Estimated by a model fitted to DFT

the Au(001)/tetragonal zirconia-type HfO<sub>2</sub>(001) interface was studied in estimated r²SCAN+rVV10 (remark: this method failed a lab check: a work of adhesion's change between two substrates), where its interfacial work of separation equals 0.66 J m⁻².